Properties predicted by machine learning for known or invented materials:

Ag1 Mg14 Y1 (space group Fm3̄, cubic)
functional: ML-DFT-r2SCAN
interband ε2 (1.25 eV): 50.4

Ge8 Mn11 N1 Ta3 (space group Pmma, orthorhombic)
functional: ML-DFT-r2SCAN
interband ε2 (1.25 eV): 32.0